Estimates for ideal, clean interfaces

formula	theory	remark	work of separation per unit area [J/m2]
P63/mmc Cr2AlC(10-10) on Fm-3m Fe3Al(110)	ML-predicted r²SCAN+rVV10	-	3.6
Fm$\bar{3}$m Pt(100) on a Pmn2$_{1}$ Te$_{2}$SO$_{7}$(010) substrate	ML-predicted r²SCAN+rVV10	this method failed a lab check: work of separation	0.32
P3221 SiO2(10-10) on I41/amd LuVO4(110)	ML-predicted r²SCAN+rVV10	-	2.05
Pm-3m Ni3Si(110) on Immm Sr2PdO3(001)	ML-predicted r²SCAN+rVV10	this method failed a lab check: work of separation	1.9
Fm$\bar{3}$m LaS(100) on a R$\bar{3}$m TlErS$_{2}$(0001) substrate	ML-predicted r²SCAN+rVV10	this method failed a lab check: work of separation	0.58
P4$_{2}$/mnm RuO$_{2}$(100) on an I4/mmm TiAl$_{3}$(112) substrate	ML-predicted r²SCAN+rVV10	-	4.43
Fd-3m C(111) on Fm-3m BaS(100)	ML-predicted r²SCAN+rVV10	-	0.86
Fd$\bar{3}$m SrPd$_{2}$(110) on a P2$_{1}$/c SrNb$_{2}$O$_{6}$(010) substrate	ML-predicted r²SCAN+rVV10	this method failed a lab check: work of separation	1.2
Fd$\bar{3}$m Ge(100) on an I$\bar{4}$2d CuInTe$_{2}$(001) substrate	ML-predicted r²SCAN+rVV10	-	1.31
P63/mcm Ti5Si3(10-10) on Fm-3m PbSe(110)	ML-predicted r²SCAN+rVV10	this method failed a lab check: work of separation	2.19
P2$_{1}$/c MoO$_{2}$(100) on a Fm$\bar{3}$m Ag(100) substrate	ML-predicted r²SCAN+rVV10	-	1.05
R3m KNO$_{3}$(11$\bar{2}$0) on a R$\bar{3}$m NaRhO$_{2}$(10$\bar{1}$4) substrate	ML-predicted r²SCAN+rVV10	-	0.79